ML-r2SCAN with HSE06 band edges predicts that Nd on Lu's site in LuGaO3 (space group P63/mmc) (in the growth that favours it most) (remark: further charges may be stable) has a formation energy with Fermi level in mid gap of 0.63 eV. an ML model of the study of a defect (r2SCAN, against HSE06's band edges) predicts that Dy on Zn's site in Zn3BeTe4 (space group P-43m) (remark: further charges may be stable) has a defect's formation energy in mid-gap, under the growth that favours it of 2.28 eV. ML-r2SCAN with HSE06 band edges predicts that Al vacancy in Al2S3 (space group Cc) (in the growth that favours it most) (remark: further charges may be stable) has a formation energy with Fermi level in mid gap of 1.06 eV. ML-r2SCAN with HSE06 band edges gives Sn vacancy in CdIn2SnP4 (space group I-42m) (in the growth that favours it most) (remark: further charges may be stable) a formation energy with Fermi level in mid gap of 2.21 eV. ML-r2SCAN with HSE06 band edges predicts that a vacancy on the Be sublattice in Be$_{4}$HfN$_{4}$ (space group P2/c) (at the chemical potential limit most favorable to the defect) (remark: further charges may be stable) has a formation energy with Fermi level in mid gap of 2.41 eV. an ML model of the study of a defect (r2SCAN+rVV10, against HSE06's band edges) predicts that interstitial O in K4Ge4Bi12As6Se15 (space group P-3m1) (remark: further charges may be stable) has a defect's formation energy in mid-gap, under the growth that favours it of 1.02 eV. ML-r2SCAN with HSE06 band edges predicts that Sr-site vanadium in Sr$_{7}$Hf(BO$_{3}$)$_{6}$ (space group R$\bar{3}$) (at the chemical potential limit most favorable to the defect) (remark: further charges may be stable) has a formation energy with Fermi level in mid gap of 1.02 eV. ML-r2SCAN+rVV10 with HSE06 band edges predicts that S on the Bi site in ScBi$_{3}$S$_{6}$ (space group P2$_{1}$/m) (at the chemical potential limit most favorable to the defect) (remark: further charges may be stable) has a formation energy with Fermi level in mid gap of 1.08 eV. ML-r2SCAN with HSE06 band edges gives B in an interstitial position in SiC (space group R3m) (at the chemical potential limit most favorable to the defect) (remark: further charges may be stable) a formation energy with Fermi level in mid gap of 5.51 eV. ML-r2SCAN with HSE06 band edges gives As vacancy in Ba3BAs3 (space group P63/mmc) (in the growth that favours it most) (remark: further charges may be stable) a formation energy with Fermi level in mid gap of 1.13 eV. ML-r2SCAN with HSE06 band edges gives an Y self-interstitial in Y$_{2}$(SeO$_{3}$)$_{3}$ (space group P6$_{3}$/m) (at the chemical potential limit most favorable to the defect) (remark: further charges may be stable) a formation energy with Fermi level in mid gap of 4.20 eV. ML-r2SCAN with HSE06 band edges gives Sr on Ca's site in Ca2SiO4 (space group Pnma) (in the growth that favours it most) (remark: further charges may be stable) a formation energy with Fermi level in mid gap of 0.15 eV. ML-r2SCAN+rVV10 with HSE06 band edges gives Hg-site Ta in ordered Mg$_{0.25}$Hg$_{0.5}$Cd$_{0.25}$Te (space group I$\bar{4}$2m) (at the chemical potential limit most favorable to the defect) (remark: further charges may be stable) a formation energy with Fermi level in mid gap of 1.77 eV. an ML model of the study of a defect (r2SCAN, against HSE06's band edges) gives H in an interstitial position in ordered Cd$_{0.75}$Zn$_{0.25}$Te (space group I$\bar{4}$2m) (remark: further charges may be stable) a defect's formation energy in mid-gap, under the growth that favours it of 1.98 eV. ML-r2SCAN+rVV10 with HSE06 band edges predicts that Sn-site Ga in CuAlSnS$_{4}$ (space group I$\bar{4}$) (at the chemical potential limit most favorable to the defect) (remark: further charges may be stable) has a formation energy with Fermi level in mid gap of 0.23 eV. ML-r2SCAN with HSE06 band edges predicts that a Ti self-interstitial in Li$_{2}$Sc$_{2}$TiS$_{6}$ (space group C2/m) (at the chemical potential limit most favorable to the defect) (remark: further charges may be stable) has a formation energy with Fermi level in mid gap of -1.37 eV.